Output of a DFT surrogate for materials that may not exist:

ML-r2SCAN+rVV10 run on RbCeBr5 (C2/c) finished: compression modulus = 14.8 GPa